Machine-learning estimates, not calculations

* Ru(10-10) [P63/mmc]/Ta3N5(001) [Cmcm]: estimated r2SCAN+rVV10 (remark: this method failed a lab check: work of separation) interfacial work of separation 2.79 J/m²
* YSi2(001) [I41/amd]/ScPO4(110) [I41/amd]: estimated r2SCAN+rVV10 (remark: this method failed a lab check: work of separation) interfacial work of separation 0.35 J/m²